Calculated results with some random noise added

With approximate HSE06, we obtain for a vacancy on the F site beside a vacancy on the Ca site in α-CaF2 a stabilization energy of the pair in v_Ca(-2) + v_F(0) → v_Ca–v_F(-2) of 0.37 eV.

With approximate HSE06, we obtain for a nearest-neighbor pair of magnesium on the zinc site and indium in place of one zinc atom in zincite (ZnO) a binding energy (positive if they attract) (Fermi level at the valence band's top) of 0.41 eV.